Compound & Symmetry & Functional & Result \\
\hline
Ga$_{0.5}$In$_{0.5}$As/Ga$_{0.625}$Al$_{0.375}$As, coherently strained to (001)-oriented GaAs & - & ML-HSE06+SOC & predicted second layer's gap 1.81 eV \\
Mg$_{2}$Mo$_{3}$N$_{5}$ & R$\bar{3}$m & ML-r2SCAN & size of the spin polarisation at Fermi level 2.8 % \\
NbZrPd$_{2}$Au$_{2}$In$_{2}$ & P$\bar{4}$m2 & ML-r2SCAN & absorption of a small sphere in water (700 to 1350 nm) 6.43 μm²/μm³ \\
Y4CoAu2 & C2/m & ML-r2SCAN & sunlight absorbed by an opaque piece 43.1 % \\